Estimates, from a fitted model

# ML-estimated enthalpy of formation [eV/atom]; ML-estimated Debye temperature [kelvins]; ML-estimated melting point [K]
Al0.2Fe1.8O3: -1.9 590 1735
CaH2SeO5: -1.6 400 916
HoZn13: -0.21 350 1026
H3BrO: -0.9 230 341
Rb3BiSe3: -1.1 130 967
In2CF2 (P-3m1): -1.2 230 885
SrYb2Si6O16: -3.4 500 1879
Ta2Pt: -0.44 290 2599
B2Pd3: -0.27 310 1415
Hf2Ir: -0.78 190 2241
KIO2Cl2: -1.0 160 525
Sb3Se4 (R-3m): -0.23 190 918
NdCeSe3: -2.2 230 1849
Ba2CaN2: -0.74 220 1258
Be2Ga3 (Fdd2): -0.02 430 838
ZrRb3VO6: -2.7 300 1452
ZrBr2.296I0.574: -1.5 140 849
La2MnN3: -1.4 380 1852
Na5ReN4: -0.39 340 1037
Cu7Ga13 (R-3m): -0.12 330 688
Na3GaTe3: -0.9 160 865
HfGeS4: -1.1 260 1396
ZnH2 (zinc dihydride): 0.04 330 417
RbC: 0.00 160 869
In2Sn2O7: -1.9 470 1870
AlSiNi2: -0.55 430 1581
NdMn2Si1.5Ge0.5: -0.60 410 1710
Ni3WO6: -1.7 480 1932
SmSeBr7: -1.0 130 586
CoH2SeO5: -1.0 360 776
SbTa: -0.24 300 2035
Sn0.95As0.05Pd: -0.55 240 1115